Estimated by a model fitted to DFT

Calculations on P63/mmc Ti(0001) on Pm-3m HfRu(110) with ML-predicted r2SCAN+rVV10 yield a work of separation (WoS) of 4.77 J/m^2.
With ML-predicted r2SCAN+rVV10, we obtain for cubic Ir(100) grown on tetragonal BaS3(101) (remark: this method failed a lab check: work of separation) a work of separation (WoS) of 2.28 J/m^2.
Calculations on hexagonal YCu5(10-10) grown on hexagonal Ni3N(11-21) with ML-predicted r2SCAN+rVV10 yield a work of separation (WoS) of 3.72 J/m^2.
Calculations on trigonal MgAl2C2(0001) grown on rhombohedral Ba2BiSbO6(10-11) with ML-predicted r2SCAN+rVV10 yield a work of separation (WoS) of 1.16 J/m^2.
Calculations on trigonal SrMg2Sb2(0001) grown on orthorhombic Pb2OClF(010) with ML-predicted r2SCAN+rVV10 yield a work of separation (WoS) of 0.38 J/m^2.
Calculations on trigonal TiTe2(0001) grown on orthorhombic Ru2Si(001) with ML-predicted r2SCAN+rVV10 yield a work of separation (WoS) of 1.27 J/m^2.
With ML-predicted r2SCAN+rVV10, we obtain for Pm-3m LaSn3(100) on Pnma MoO3(100) (remark: this method failed a lab check: work of separation) a work of separation (WoS) of 2.14 J/m^2.
Calculations on orthorhombic ZrSi(111) grown on cubic ZrN(100) with ML-predicted r2SCAN+rVV10 yield a work of separation (WoS) of 2.14 J/m^2.
Calculations on orthorhombic ZrPtGe(100) grown on Heusler Co2MnGe(100) with ML-predicted r2SCAN+rVV10 yield a work of separation (WoS) of 4.51 J/m^2.
Calculations on P21/m HfTe3(001) on C2/c Ba2ZnO3(001) with ML-predicted r2SCAN+rVV10 (remark: this method failed a lab check: work of separation) yield a work of separation (WoS) of 0.48 J/m^2.
Calculations on cubic InP(111)B grown on trigonal BaMg2Bi2(0001) with ML-predicted r2SCAN+rVV10 yield a work of separation (WoS) of 1.27 J/m^2.
Calculations on 6H SiC(0001)B on Imma Zn2SnO4(101) [spinel (111)] with ML-predicted r2SCAN+rVV10 yield a work of separation (WoS) of 2.92 J/m^2.
Calculations on β′-TaRu(101) grown on cubic LaPd3(100) with ML-predicted r2SCAN+rVV10 yield a work of separation (WoS) of 4.09 J/m^2.
Calculations on monoclinic ZrSe3(001) grown on monoclinic SrNb2O6(010) with ML-predicted r2SCAN+rVV10 yield a work of separation (WoS) of 0.34 J/m^2.
Calculations on oP10-CrB4(001) grown on α-Ti3SiC2(0001) with ML-predicted r2SCAN+rVV10 yield a work of separation (WoS) of 5.2 J/m^2.
Calculations on cubic YH2(110) grown on cubic LaZn(100) with ML-predicted r2SCAN+rVV10 yield a work of separation (WoS) of 1.56 J/m^2.